Machine-learning estimates for known or invented materials (not calculations):

ML-r2SCANh run on CsDyZnSe3 (space group Cmcm, No. 63) (remark: 4f levels left out) finished: estimated band gap = 3.22 eV
ML-DFT (r2SCAN) run on Y3TaPd12 (space group I-4m2, No. 119) finished: estimated band gap = 0.00 eV